# Approximate values from a learned model for possibly hypothetical materials

Q: What does ML-r2SCAN with HSE06 band edges give for the point defect La_i in lanthanum scandium oxide La3ScO6 (space group R-3, no. 148) (growth conditions giving the lowest defect formation energy) (remark: further charges may be stable)?
A: The formation energy ΔE_f with the Fermi level at the center of the bandgap is -0.36 eV.

Task: estimate the ML-r2SCAN+rVV10 with HSE06 band edges result for the point defect Cr_Al in indium gallium aluminum antimonide InGaAlSb3 (space group Imm2, no. 44) (growth conditions giving the lowest defect formation energy) (remark: further charges may be stable).
Answer: formation energy ΔE_f with the Fermi level at the center of the bandgap 1.32 eV

Q: What does ML-r2SCAN+rVV10 with HSE06 band edges give for the point defect Te_Sb in Y4B9Sb3Te24 (space group P21/c, no. 14) (growth conditions giving the lowest defect formation energy) (remark: further charges may be stable)?
A: The formation energy ΔE_f with the Fermi level at the center of the bandgap is 0.85 eV.

Task: estimate the ML-r2SCAN+rVV10 with HSE06 band edges result for the point defect Se_i in Mg2SSe (space group P3m1, no. 156) (growth conditions giving the lowest defect formation energy) (remark: further charges may be stable).
Answer: formation energy ΔE_f with the Fermi level at the center of the bandgap 1.68 eV

Q: What does ML-r2SCAN with HSE06 band edges give for the point defect V_Sr in SrLa6O4(PO4)4 (space group P-1, no. 2) (growth conditions giving the lowest defect formation energy) (remark: further charges may be stable)?
A: The formation energy ΔE_f with the Fermi level at the center of the bandgap is -0.41 eV.

Q: What does ML-r2SCAN with HSE06 band edges give for Al vacancy in MgAl2Te4 (space group Pnma) (in the growth that favours it most) (remark: further charges may be stable)?
A: The formation energy ΔE_f with the Fermi level at the center of the bandgap is 1.24 eV.

Q: What does ML-r2SCAN with HSE06 band edges give for the point defect Pd_i in Sr3Cd3Si4O14 (space group P1, no. 1) (growth conditions giving the lowest defect formation energy) (remark: further charges may be stable)?
A: The formation energy ΔE_f with the Fermi level at the center of the bandgap is 2.25 eV.

Q: What does ML-r2SCAN with HSE06 band edges give for the point defect Ni_Ag in Ag3BSe3 (space group P21/c, no. 14) (growth conditions giving the lowest defect formation energy) (remark: further charges may be stable)?
A: The formation energy ΔE_f with the Fermi level at the center of the bandgap is 0.90 eV.

Task: estimate the ML-r2SCAN+rVV10 with HSE06 band edges result for the point defect Mg_Sn in tin(IV) selenide (space group P-3m1, no. 164) (growth conditions giving the lowest defect formation energy) (remark: further charges may be stable).
Answer: formation energy ΔE_f with the Fermi level at the center of the bandgap 1.11 eV

Task: estimate the ML-r2SCAN with HSE06 band edges result for the point defect Sb_Li in potassium lithium gallium antimonide K2LiGaSb2 (space group Ibam, no. 72) (growth conditions giving the lowest defect formation energy) (remark: further charges may be stable).
Answer: formation energy ΔE_f with the Fermi level at the center of the bandgap 1.65 eV

Q: What does ML-r2SCAN with HSE06 band edges give for the point defect V_Se in dysprosium rhodium selenide DyRhSe (space group P213, no. 198) (growth conditions giving the lowest defect formation energy) (remark: further charges may be stable)?
A: The formation energy ΔE_f with the Fermi level at the center of the bandgap is 2.62 eV.

Task: estimate the ML-r2SCAN with HSE06 band edges result for the point defect Cl_O in gallium vanadate (space group Cmcm, no. 63) (growth conditions giving the lowest defect formation energy) (remark: further charges may be stable).
Answer: formation energy ΔE_f with the Fermi level at the center of the bandgap 1.47 eV

Q: What does an ML model of the study of a defect (r2SCAN, against HSE06's band edges) give for the point defect Na_i in calcium lanthanum oxide CaLa2O4 (space group Fd-3m, no. 227) (remark: further charges may be stable)?
A: The defect formation energy at mid-gap under the most favorable growth conditions is -0.83 eV.

Task: estimate the ML-r2SCAN with HSE06 band edges result for the point defect Ge_Te in BiGaTeO6 (space group P312, no. 149) (growth conditions giving the lowest defect formation energy) (remark: further charges may be stable).
Answer: formation energy ΔE_f with the Fermi level at the center of the bandgap 1.08 eV

Task: estimate the ML-r2SCAN+rVV10 with HSE06 band edges result for the point defect V_P in Ga3PSe3 (space group Pmn21, no. 31) (growth conditions giving the lowest defect formation energy) (remark: further charges may be stable).
Answer: formation energy ΔE_f with the Fermi level at the center of the bandgap 2.33 eV

Task: estimate the ML-r2SCAN with HSE06 band edges result for the point defect C_O in aluminum cobalt oxide Al7CoO12 (space group P321, no. 150) (growth conditions giving the lowest defect formation energy) (remark: further charges may be stable).
Answer: formation energy ΔE_f with the Fermi level at the center of the bandgap 6.68 eV